Estimated by a model fitted to DFT

Fd-3m HfW2 (100) on top of I-42m Cu2CdSnS4 (001)
functional: surrogate r2SCAN+rVV10
remark: this method failed a lab check: work of separation
work of separation W_sep: 3.79 J/m^2

Im-3m W(100) on R-3m Y2C(0001)
functional: surrogate r2SCAN+rVV10
work of separation W_sep: 2.91 J/m^2

I41/a SrAu2O4 (110) on top of P42/mnm GeO2 (101)
functional: surrogate r2SCAN+rVV10
work of separation W_sep: 1.95 J/m^2

Pm-3m CsAu(100) on F-43m TiNiSn(100)
functional: surrogate r2SCAN+rVV10
work of separation W_sep: 1.28 J/m^2

P212121 BaSiO3(001) on Pnma SrZnO2(001)
functional: surrogate r2SCAN+rVV10
work of separation W_sep: 1.38 J/m^2

R-3 ZnSnF6(11-20) on I4/mmm Sr4As2O(101)
functional: surrogate r2SCAN+rVV10
work of separation W_sep: 1.46 J/m^2

I4mm Pb2ZrTiO6(100) [perovskite (110)] on Pm-3m BaSnO3(110)
functional: surrogate r2SCAN+rVV10
work of separation W_sep: 3.04 J/m^2

Pm-3m ScPt3(111) on Pm-3m Fe4N(111)
functional: surrogate r2SCAN+rVV10
work of separation W_sep: 4.52 J/m^2

F-43m TiNiSn (110) on top of F-43m GaSb (110)
functional: surrogate r2SCAN+rVV10
work of separation W_sep: 2.48 J/m^2

Fm-3m Rh2P (111) on top of P63/mmc CuS (0001)
functional: surrogate r2SCAN+rVV10
work of separation W_sep: 2.18 J/m^2

I41md TaAs (103) on top of I4/mmm WSi2 (101)
functional: surrogate r2SCAN+rVV10
work of separation W_sep: 2.07 J/m^2

I4/mmm TaNi2 (110) on top of Cmce Ga (001)
functional: surrogate r2SCAN+rVV10
work of separation W_sep: 3.19 J/m^2

P-6m2 WC (10-10) on top of F-43m ScNiSb (110)
functional: surrogate r2SCAN+rVV10
remark: this method failed a lab check: work of separation
work of separation W_sep: 3.09 J/m^2

P4/mmm CoPt (100) on top of Fm-3m TbN (100)
functional: surrogate r2SCAN+rVV10
remark: this method failed a lab check: work of separation
work of separation W_sep: 2.8 J/m^2

Pbam Y4C5 (010) on top of P6/mmm SrPd5 (10-10)
functional: surrogate r2SCAN+rVV10
work of separation W_sep: 3.34 J/m^2

interface between Re (0001) and MgCO3 (10−14)
functional: surrogate r2SCAN+rVV10
remark: this method failed a lab check: a work of adhesion's change between two substrates
work of separation W_sep: 0.68 J/m^2

I4/mmm Bi2O2Se(101) on Fm-3m PbS(111)
functional: surrogate r2SCAN+rVV10
work of separation W_sep: 0.33 J/m^2

I4/mcm Ta2B(211) on Fm-3m CaSe(100)
functional: surrogate r2SCAN+rVV10
remark: this method failed a lab check: work of separation
work of separation W_sep: 1.36 J/m^2

I41/amd ScVO4 (110) on top of P63mc ZnO (11-20)
functional: surrogate r2SCAN+rVV10
work of separation W_sep: 0.74 J/m^2

Pm-3m CuAu3 (100) on top of Im-3m Nb (110)
functional: surrogate r2SCAN+rVV10
work of separation W_sep: 4.16 J/m^2

P-3m1 SnSe2 (0001) on top of Fm-3m LiBr (100)
functional: surrogate r2SCAN+rVV10
work of separation W_sep: 0.19 J/m^2

P63/mmc Hf (0001) on top of Cmc21 Ag5SbS4 (110)
functional: surrogate r2SCAN+rVV10
remark: this method failed a lab check: work of separation
work of separation W_sep: 3.13 J/m^2

Fm-3m YSe (100) on top of Fm-3m Pd (111)
functional: surrogate r2SCAN+rVV10
work of separation W_sep: 3.13 J/m^2

Pm-3m NdHg (110) on top of R-3m CaCN2 (01-12)
functional: surrogate r2SCAN+rVV10
remark: this method failed a lab check: work of separation
work of separation W_sep: 1.11 J/m^2

Sr(111) on ZrO2(111) (baddeleyite structure)
functional: surrogate r2SCAN+rVV10
remark: this method failed a lab check: a work of adhesion's change between two substrates
work of separation W_sep: 0.96 J/m^2

P4/mmm NbIr (110) on top of P63/mmc NbSe2 (0001)
functional: surrogate r2SCAN+rVV10
work of separation W_sep: 2.34 J/m^2

P-6m2 NbN (10-11) on top of P63/mmc WB2 (0001)
functional: surrogate r2SCAN+rVV10
work of separation W_sep: 4.49 J/m^2

Pnma Ru2Si (001) on top of Fm-3m AcH2 (111)
functional: surrogate r2SCAN+rVV10
work of separation W_sep: 2.45 J/m^2

Fm-3m Ag (110) on top of I4/mcm Fe2B (211)
functional: surrogate r2SCAN+rVV10
work of separation W_sep: 2.32 J/m^2

C2/m CoGe(110) on Pm-3m HoMg(100)
functional: surrogate r2SCAN+rVV10
work of separation W_sep: 3.25 J/m^2

Pm-3m ErMg (100) on top of I41/a CaZnF4 (001)
functional: surrogate r2SCAN+rVV10
remark: this method failed a lab check: work of separation
work of separation W_sep: 2.85 J/m^2

Cmcm MgTi2O5 (110) on top of Pbca HfO2 (010)
functional: surrogate r2SCAN+rVV10
work of separation W_sep: 1.99 J/m^2